Machine-learning estimates (not first-principles results).

Formula & Symmetry & Theory & Cohesive energy of the solid [eV/atom] \\
\hline
Mg3MnRh3 & R-3m & ML-DFT (r2SCAN) & 3.97 \\